Properties predicted by machine learning for possibly hypothetical materials (not simulated directly)

## Sr$_4$As$_2$Te [I4$_1$/amd]
ML-r2SCAN+rVV10 shifted to the HSE06 gap results
ordinary-ray index of refraction at a wavelength of 589 nm: 3.0

## BeMnSi$_2$O$_6$ [R$\bar{3}$]
ML-r2SCAN+U results
volume dependence of the magnetic moment, ∂ln m/∂ln V: 0.0

## BaAg$_2$Zn$_5$ [Immm]
ML-r²SCAN results
ε$_2$ at 2 eV excluding the intraband (Drude) term: 14

## AgZn$_3$GaS$_5$ [P1], Pd atom occupying a S lattice site (Pd$_{\mathrm{S}}$)
ML-r2SCAN, against HSE06's band edges results
min(E$_T$ − E$_V$, E$_C$ − E$_T$) for the deepest defect level: 1.2 eV